These calculated values have been blurred a little, so none is exact.

Turning to the vacancy-Al pair (V_O–Al_Mg) in rock-salt MgO (remark: at or just beyond a band edge in HSE06), the approximate PBE0 (+1/0) defect level below the bottom of the conduction band amounts to about 0.06 eV.
Within the approximate hybrid DFT (HSE06) approximation, the highest transition state energy for dopant hopping for vacancy-assisted diffusion of substitutional Y on Ga sites in β-Ga₂O₃ (charge state -3) (remark: r2SCAN's barrier changed by +0.34 eV from the smaller supercell to the larger, so it may not be converged in the cell's size; In r2SCAN a form with the empty site further from the guest, or the host further rearranged, lies up to 0.2 eV below the lowest compact form) takes the value 1.4 eV.
We consider Fe migration by the interstitial mechanism in YF3 (Pnma, orthorhombic, charge +3, unpaired electrons: 5), for which the approximate hybrid DFT (HSE06) energy barrier for migration along [0 1 0] is about 1.76 eV.
We report the approximate DFT (r2SCAN) (+1/0) defect level above the top of the valence band for Y on Hf's site next to Y on Zr's site in HfZrO4 (Pc, an ordered alloy) (remark: the host may rearrange around Y_Hf–Y_Zr(+1)) as -0.4 eV.
For the segregation energy E_seg from the Al₀.₅Ga₀.₅As interior for Cu_i at the Al₀.₅Ga₀.₅As/GaAs(001) heterointerface (impurity sheet density 1.56×10¹⁴ cm⁻²), the approximate DFT (r2SCAN) value is about 0.00 eV.
Based on approximate HSE06 with spin–orbit coupling, the ΔE_v (first layer relative to the second layer) for the In₀.₅Ga₀.₅As₀.₆₂₅Sb₀.₃₇₅/GaSb interface on a (001) GaSb substrate is estimated at -0.29 eV.
The approximate HSE06 with spin–orbit coupling prediction for the change in electron Schottky barrier height of Se for Si in plane 5 (site 1, with 2 Ge and 2 Si as neighbours) at a contact of amorphous Ti0.50(Si,Ge)0.50 on Si0.5Ge0.5, sample 2 is about -0.67 eV.
For 1L-HfSe₂/1L-PtTeSe (remark: this method failed a lab check: barrier for holes), the ΔE_v (bottom layer relative to the top layer) at the approximate r2SCAN+rVV10 with HSE06 band edges level of theory is 0.4 eV.
Approximate DFT (r2SCAN) | Mo with La in solid solution (900 K) | grain boundary segregation free energy | about -2.03 eV
Approximate r2SCAN (VASP, relaxed) puts the change in electron Schottky barrier height for substitutional P on Si site 1 (2 Ge and 2 Si neighbors) in layer 3 of the a-Ti₀.₅₀(Si,Ge)0.50/Si₀.₅Ge₀.₅ interface (sample 9) at -0.34 eV.
With approximate DFT (r2SCAN), the unrelaxed work of adhesion for the ZrO₂/TaSi₃ interface (remark: a learned potential made the glass) is 1.9 J/m².
For the E_seg per defect of the second structure of the Σ = 11 (332) CSL boundary in rhodium co-doped with C (interstitial position 1 and the compressed lattice site), H (interstitial position 2) and S (the expanded lattice site), approximate r2SCAN (Ansatz, on a learned potential's structure, mesh ang: 32) yields about -0.59 eV.
The predicted ΔE_v (film relative to the substrate) for the hexagonal BN(0001)/trigonal Pd₃P₂S₈(0001) heterojunction, using approximate r2SCAN+rVV10 with HSE06 band edges, is about 0.10 eV.
Q: What is the approximate DFT (r2SCAN) (+1/0) defect level above the top of the valence band for the P-N pair (P_Ge–N_O) in α-quartz GeO₂ (P3₁21)? A: 1.2 eV.
The interfacial segregation energy (Si bulk reference) obtained with approximate hybrid DFT (HSE06) for Be in place of Ge or Si at the interface of Si0.75Ge0.25 on Si(110) (1.19×10¹⁴ per cm²) (remark: the alloy is an ordered stand-in) is about -0.27 eV.
